Machine-learning estimates (not simulated directly)

When SrY<sub>2</sub>Zn<sub>3</sub> (P4/mmm) is calculated with ML-DFT-r2SCAN, the imaginary part of the dielectric function at 633 nm is 14.8.